formula & space group & case & functional & remark & result \\
\hline
tetragonal YFe$_{2}$Ge$_{2}$ & I4/mmm, No. 139 & neutral vacant Y site (Va$_{\mathrm{Y}}$), Y-rich conditions & ML-r²SCAN & - & formation energy 4.2 eV \\
Rb2Sm2HfSe6 & C2/m & - & ML-HSE06 & 4f levels left out & estimated bandgap 2.4 eV \\
triclinic NbV$_{2}$In$_{4}$Bi$_{2}$P & P1, No. 1 & - & ML-r²SCAN & - & room-temperature resistivity 103 micro-ohm cm \\
Hg0.625Zn0.375S/Hg0.125Mg0.875S on Ge(001) & - & - & ML-HSE06 + SOC & this method failed a lab check & ΔE$_{c}$ (second layer relative to the first layer) 1.2 eV \\
ZrTiRu2Te2 & P-4m2 & - & ML-r²SCAN & - & incompressibility 153 GPa \\
monoclinic Cs$_{2}$MgZn$_{2}$Si$_{2}$H$_{10}$ & C2/c, No. 15 & neutral vacant Zn site (Va$_{\mathrm{Zn}}$), Zn-rich conditions & ML-r²SCAN & - & formation energy 0.8 eV \\
LaPb3 & Pm-3m & (111) surface & an ML model of the study of adsorption in HSE06 (starting from r2SCAN's structures) & - & ΔE$_{ads}$(OH) at the HSE06 level -0.8 eV \\
amorphous SiO$_{2}$/HfO$_{2}$ with a mixed-oxide dipole layer (75% Sm, 25% Tm) & - & - & ML-r²SCAN & a learned potential made the glass; this method failed a lab check; the HfO2 is largely crystalline & threshold-voltage change (ΔV$_{TH}$) -0.44 V \\